Calculated results with some random noise added

compound & space group & system & theory & remark & result \\
\hline
monoclinic HfO2 & - & La on Hf's site next to interstitial Li & approximate HSE06 & some electrons of La_Hf–Li_i(-1) may be the host's own; some electrons of La_Hf–Li_i(-2) may be the host's own & -1/-2 level, VBM-referenced 5.9 eV \\
β-Ga2O3 & - & Sn atom at an interstitial site, q = +4 & approximate HSE06 & r2SCAN's barrier changed by +0.36 eV from the smaller supercell to the larger, so it may not be converged in the cell's size; In r2SCAN a form with the displaced host atom further from the guest, or the host further rearranged, lies up to 0.5 eV below the lowest compact form & migration barrier (along [0 0 1]) 0.84 eV \\
Si-I & - & nearest-neighbour pair of F at an interstitial site and a single C atom replacing Si & approximate HSE06 & - & binding energy when E_F lies at the conduction band's bottom 0.47 eV \\
HfZrO4 & Pc & W_Hf-Y_Zr complex, an ordered alloy & approximate HSE06 & - & ε(-2/-3) above the valence band maximum 5.55 eV \\
α-Al2O3 & - & complex of Hf substituting for Al and the Ge-on-Al substitution at nearest-neighbour separation & approximate HSE06 & - & fixed-charge binding energy for Ge_Al(+1) + Hf_Al(+1) → Ge_Al–Hf_Al(+2) -0.49 eV \\
α-quartz GeO2 & P3121 & Si occupying one Ge site and a single Y atom replacing Ge side by side & approximate HSE06 & Si_Ge–Y_Ge can rearrange into a lower defect; the host may rearrange around Si_Ge–Y_Ge(+1); the host may rearrange around Si_Ge–Y_Ge(+2) & transition level above valence band (+2/+1) 0.47 eV \\
4H-SiC & - & vacancy on the Si sublattice as a nearest neighbour of a single C atom replacing Si & approximate HSE06 & C_Si–v_Si can rearrange into a lower defect & position of the -1/-2 level above the VBM 2.02 eV \\
quartz (SiO2) & P3221 & Hf on Si's site next to Mg on Si's site & approximate HSE06 & - & binding energy (positive if they attract) (Fermi level at mid-gap) 0.01 eV \\
wurtzite GaN & P63mc & extra H atom between lattice sites adjacent to In on the Ga sublattice & approximate HSE06 & - & thermodynamic +1/-1 level above the valence band 2.6 eV \\